Surrogate-model predictions

ML-estimated HSE06 run on diamond-cubic Ge (Fd-3m), Bi on Ge's site next to interstitial Cu finished: binding energy for neutral pair from neutral constituents (positive means attraction) = -0.04 eV
ML-HSE06 run on β-N4Si3 (P6_3/m), Be on the Si site paired with La on the Si site finished: binding energy for neutral pair from neutral constituents (positive means attraction) = 2.24 eV
ML-estimated HSE06 run on cubic diamond (C), substitutional Sc impurity paired with a single vacancy finished: binding energy for neutral pair from neutral constituents (positive means attraction) = 8.62 eV
ML-estimated HSE06 run on h-BN (P63/mmc), F on N's site next to interstitial H finished: binding energy for (F_{N}–H_{i})^+1 from F_{N}^0 + H_{i}^+1 (positive means attraction) = 4.29 eV
ML-predicted HSE06 run on bixbyite In2O3 (Ia-3), N on O's site next to Ti on In's site finished: binding energy for neutral pair from neutral constituents (positive means attraction) = 1.24 eV
ML-HSE06 run on Cu2O (Pn-3m), Ca on Cu's site next to Cu on O's site finished: binding energy for neutral pair from neutral constituents (positive means attraction) = 1.56 eV
surrogate HSE06 run on GaN, Si on the Ga site paired with a Ga vacancy finished: binding energy for (Si_{Ga}–V_{Ga})^+1 from Si_{Ga}^+1 + V_{Ga}^0 (positive means attraction) = 0.42 eV
surrogate HSE06 run on alpha-quartz O2Si, Ba on the Si site paired with Mg on the Si site finished: binding energy for (Ba_{Si}–Mg_{Si})^0 from Ba_{Si}^0 + Mg_{Si}^0 (positive means attraction) = 4.37 eV